ML estimates for materials that may not exist (not first-principles results):

1. LaAlN2 (space group P-1), (010) surface, from the bulk band edges: ML-r2SCAN ionization potential 2.96 eV
2. Ag₂HgGeS₄ (001) (space group No. 121), from the bulk band edges: ML-r2SCAN ionization potential 5.22 eV